Provenance: each value below was estimated by a machine-learned model emulating the named method, and none was calculated or measured. Some random noise has been added.

In the case of a layer of Bi (0001) on a substrate of MoN-terminated MoN (11-20) with Cl impurities at 3.6e14 cm⁻² sandwiched between them (remark: not checked against measurements), the work of separation from surrogate r2SCAN is 0.02 J/m².
In this work, the separation energy per unit area (after relaxation, impurity kept on the side that minimizes the energy) for Mg (0001) in contact with Ti-terminated Ti2GaC (0001) across an interface containing an amount of C equivalent to 1.14 ML (remark: this method has passed no lab check, and failed one on pairs that react) at the surrogate r2SCAN+rVV10 level is 2.2 J/m².
The relaxed work of separation (cost per unit area of detaching the film, with the impurity on the more favourable face) obtained with surrogate r2SCAN+rVV10 for the In (101)-on-polar orthorhombic hafnia-type HfO2 (100) interface carrying a sheet density of 5.3e14 O atoms per cm² (remark: this method failed a lab check: a work of adhesion's change between two substrates) is 1.8 J/m².
Surrogate r2SCAN+rVV10 puts the relaxed work of separation (cost per unit area of detaching the film, with the impurity on the more favourable face) for Ni (111) on ZnAl2O4 (001) with C at an areal density of 3.8 nm^-2 trapped beneath the film (remark: this method failed a lab check: a work of adhesion's change between two substrates) at 1.4 J/m².
[surrogate r2SCAN] The separation energy per unit area (after relaxation, impurity kept on the side that minimizes the energy) for Na (110) on TiO2-terminated SrTiO3 (001) with 13.2 atoms/nm² of Mg between them (remark: not checked against measurements) is 0.7 J/m².
Here the work of separation (relaxed separated slabs minus the joined interface, per unit area, with the impurity on its preferred side) for an interface holding 7.8e14 atoms/cm² of N between Sb (0001) and CoSi (001) (remark: not checked against measurements) is given by surrogate r2SCAN as 0.32 J/m².
For Pd (111) deposited over a sheet density of 1.1e15 Cl atoms per cm² on baddeleyite-type ZrO2 (-111) (remark: this method failed a lab check: a work of adhesion's change between two substrates), surrogate r2SCAN+rVV10 gives the relaxed separation energy per unit area as about 0.60 J/m².
With surrogate r2SCAN+rVV10, the relaxed interfacial work of separation for the Ag (001)/Pd2Si (11-21) stack with 8.5e14 atoms/cm² of F between the layers (remark: this method has passed no lab check, and failed one on pairs that react) is about 1.04 J/m².
When B-terminated TiB2 (0001) covered first with H impurities at 1.4e15 cm⁻² and then with Fe (110) (remark: this method has passed no lab check, and failed one on pairs that react) is treated with surrogate r2SCAN+rVV10, the separation energy per unit area (after relaxation, impurity kept on the side that minimizes the energy) is 3.7 J/m².
The short answer is that the surrogate r2SCAN relaxed interfacial work of separation for Na (110)/LaAlO3 (11-20) with 6.2 atoms/nm² of S between film and substrate (remark: not checked against measurements) is 1.1 J/m².
The surrogate r2SCAN prediction for the work of separation (relaxed, with the impurity staying on whichever surface gives the lower energy) of the Ag (111)/baddeleyite-type HfO2 (001) interface with 7.6e14 H atoms per square centimetre (remark: not checked against measurements) is 0.3 J/m².
